Surrogate-model predictions

According to ML-predicted r²SCAN, interstitial Be (Be<sub>i</sub>) diffusion in ZnTe in F-43m, #216 (zinc-blende, +2 charge state) has a migration barrier of 0.57 eV. According to ML-predicted r²SCAN, interstitial Pt (Pt<sub>i</sub>) diffusion in GaP in F-43m, #216 (zinc-blende, +1 charge state) has a migration barrier of 0.52 eV. At the ML-predicted r²SCAN level, vacancy-assisted diffusion of substitutional K on Zn sites in ZnO in P6<sub>3</sub>mc, #186 (wurtzite, -3 charge state) shows a migration barrier of 1.51 eV. At the estimated r²SCAN level, interstitial Au (Au<sub>i</sub>) diffusion in SiC in F-43m, #216 (3C, -1 charge state) shows a migration barrier of 1.74 eV. According to ML-r²SCAN, interstitial As (As<sub>i</sub>) diffusion in WSe<sub>2</sub> in P6<sub>3</sub>/mmc, #194 (bulk 2H, neutral) has a migration barrier of 0.9 eV. According to estimated r²SCAN, interstitial Ti (Ti<sub>i</sub>) diffusion in Cu<sub>2</sub>O in Pn-3m, #224 (cuprite, neutral) has a migration barrier of 0.68 eV. At the ML-r²SCAN level, interstitial Mn (Mn<sub>i</sub>) diffusion in Ge in Fd-3m, #227 (diamond-cubic, +2 charge state) shows a migration barrier of 0.44 eV. According to surrogate HSE, interstitial As (As<sub>i</sub>) diffusion in TiSrO<sub>3</sub> in I4/mcm, #140 (tetragonal, +1 charge state) has a migration barrier of 1.2 eV. According to estimated r²SCAN, vacancy-assisted diffusion of substitutional Ta on Si sites in TiSi<sub>2</sub> in Fddd, #70 (C54) has a migration barrier of 1.66 eV. According to ML-r²SCAN, interstitial Re (Re<sub>i</sub>) diffusion in YOF in R-3m, #166 (rhombohedral, neutral) has a migration barrier of 1.69 eV. At the estimated r²SCAN level, vacancy-assisted diffusion of substitutional Sn on Ta sites in TaN in P-6m2, #187 (WC-type) shows a migration barrier of 3.64 eV. According to surrogate r²SCAN, Zr migration by the interstitial mechanism in Al2O3 in R-3c (corundum, charge 0) has a migration barrier of 2.29 eV.